Estimates, from a fitted model

Columns: ML-estimated thermal conductivity [W/(cm K)]; ML-estimated energy of formation [eV/atom]; ML-estimated melting point [K]
GeCuS2: 0.032, -0.41, 1014
RbLi2Br3O9: 0.010, -0.75, 596
CdBe2As2: 0.052, -0.22, 1436
La8As2S15: 0.010, -2.0, 1618
NiGeSe2: 0.041, -0.37, 947
cubic Ba4GeP4 [#218]: 0.012, -1.1, 1544
Si2Ru: 0.17, -0.50, 1839
CuCr1.42Sn0.58S4: 0.014, -0.72, 1318
Sr2Sn0.4Si0.6: 0.0075, -0.52, 1438
PdNaMn: 0.23, -0.20, 1047
CoErSb: 0.023, -0.73, 1696
rhombohedral CsPrTe2 [#166]: 0.012, -1.6, 1538
monoclinic AsCSBr11 [#14]: 0.0063, -0.15, 317
SrGeSe3: 0.008, -1.1, 1094
SiSP3O11: 0.030, -2.3, 860
Al0.1In0.9As: 0.078, -0.32, 1175
Ag2CaO2: 0.021, -1.4, 1461
Gd4Si3O12: 0.030, -3.6, 2092
CuCo0.27Sn1.73S4: 0.012, -0.50, 1041
CrCu3S4 [Pmn21]: 0.035, -0.46, 1216
rhombohedral SmOF [#166]: 0.052, -4.2, 2439
Be3Te17Rh15: 0.12, -0.43, 1398
Y2CdAg4Se5S: 0.0044, -1.0, 1248
SmAgSe2: 0.009, -1.4, 1438
Be0.08Zn0.92Se: 0.060, -0.9, 1638
BiPdSeBr2: 0.0064, -0.53, 768
Ce0.7La0.3BN2: 0.045, -1.5, 2069
As0.08P0.92: 0.09, -0.04, 818
NiTiTe: 0.038, -0.59, 1520
FeCaTeO: 0.030, -1.7, 1603
CaKSn [P4/nmm]: 0.013, -0.50, 1170
Zn3Nd6Si2Ge8: 0.10, -0.72, 1432